Estimated by a model fitted to DFT

Crystal	Space group	Case	Functional	Remark	Result
4H-silicon carbide	-	defect pair of a carbon self-interstitial and titanium replacing carbon (Cᵢ–Ti_C)	ML-HSE06 hybrid DFT	shallow levels aren't counted	trap level Et − Ev (3+/2+) 0.48 eV
theta-aluminum oxide	C2/m	defect pair of lithium replacing aluminum and gallium replacing aluminum (LiAl–GaAl)	ML-HSE06 hybrid DFT	shallow levels aren't counted	trap level Et − Ev (1+/0) 0.48 eV
monoclinic HfO2	P21/c	W on Hf's site next to W on Hf's site	ML-predicted HSE06 hybrid DFT	shallow levels aren't counted	trap level Et − Ev (1+/0) 3.57 eV